Machine-learning estimates, not calculations

compound  theory  remark  ideal work of separation [J/m^2]
P63/mmc Ti2GaN(0001) on P63/mmc TlInS2(0001)  ML-r2SCAN+rVV10  this method failed a lab check: work of separation  0.96
bcc Mo(100)/monoclinic TaON(100) interface  ML-r2SCAN+rVV10  this method failed a lab check: work of separation  2.55
Sn(100) on top of Nb2C(01−11)  ML-r2SCAN+rVV10  this method has passed no lab check, and failed one on pairs that react  2.27
Cmcm ZrSi2(001) on I4/mmm RbAgO(110)  ML-r2SCAN+rVV10  this method failed a lab check: work of separation  1.04
P4/nmm Ta2Se(001) on Cmcm TiSi2(001)  ML-r2SCAN+rVV10  -  0.54
Ag(111) on top of CaWO4(112)  ML-r2SCAN+rVV10  this method failed a lab check: a work of adhesion's change between two substrates  0.58
cubic TiC(100)/hexagonal V2AlC(0001) interface  ML-r2SCAN+rVV10  -  4.26
delafossite PtCoO2(01-12)/trigonal Ta2C(01-11) interface  ML-r2SCAN+rVV10  -  3.32
cubic YPt3(100)/orthorhombic CaNb2O4(100) interface  ML-r2SCAN+rVV10  this method failed a lab check: work of separation  2.32
P21/m TaSe3(10-2) on I41/amd WB(001)  ML-r2SCAN+rVV10  -  1.23
hexagonal Nb2GaC(0001)/tetragonal Ni2B(110) interface  ML-r2SCAN+rVV10  -  5.03
P63/mmc Zr3Al3C5(0001) on Pnnm Pd2B(101)  ML-r2SCAN+rVV10  -  3.14
Ir(111) on top of TaN-terminated Ta2N(11−21)  ML-r2SCAN+rVV10  this method has passed no lab check, and failed one on pairs that react  5.25
tetragonal TaP(001)/hexagonal PdTe(10-10) interface  ML-r2SCAN+rVV10  -  3.24
cubic Li3Sb(100)/hexagonal MgTe(10-10) interface  ML-r2SCAN+rVV10  -  0.76
cubic Ge(111)/trigonal CaZn2As2(0001) interface  ML-r2SCAN+rVV10  -  1.28
rhombohedral RbLuO2(0001)/orthorhombic Ca3SiO(110) interface  ML-r2SCAN+rVV10  -  0.24
L12 ScRh3(100)/orthorhombic Bi2SiO5(100) interface  ML-r2SCAN+rVV10  this method failed a lab check: work of separation  3.01
cubic LaRh2(100)/tetragonal Ba2OTe(001) interface  ML-r2SCAN+rVV10  this method failed a lab check: work of separation  0.96
tetragonal CoPt(101)/tetragonal GeO2(101) interface  ML-r2SCAN+rVV10  this method failed a lab check: work of separation  1.92
tetragonal Nb5Te4(100)/fluorite-type NiSi2(110) interface  ML-r2SCAN+rVV10  -  0.68
tetragonal FePd(001)/orthorhombic SrBi2Ta2O9(100) interface  ML-r2SCAN+rVV10  this method failed a lab check: work of separation  2.77
Pnma Co2Si(101) on Fm-3m Co(111)  ML-r2SCAN+rVV10  -  4.5
hexagonal Zr5Si3(10-10)/cubic TiW(110) [bcc (110)] interface  ML-r2SCAN+rVV10  -  4.66
rock-salt KH(100)/cubic ZnS(100) interface  ML-r2SCAN+rVV10  -  0.88
cubic ZrC(100)/hexagonal Pt2Si3(0001) interface  ML-r2SCAN+rVV10  -  2.82
CoAl(110) on top of HfC(001)  ML-r2SCAN+rVV10  this method has passed no lab check, and failed one on pairs that react  2.67
hexagonal WS2(0001)/rhombohedral RbHoS2(10-14) interface  ML-r2SCAN+rVV10  -  0.29
hexagonal Dy(10-10)/hexagonal TaB2(10-12) interface  ML-r2SCAN+rVV10  -  3.87
Pnma MoGe2(001) on R-3m PtCoO2(0001)  ML-r2SCAN+rVV10  -  5.1
hexagonal LaGa2(10-11)/tetragonal CuAl2(110) interface  ML-r2SCAN+rVV10  -  1.97
P-6m2 WC(11-20) on Fm-3m RbBr(110)  ML-r2SCAN+rVV10  this method failed a lab check: work of separation  0.72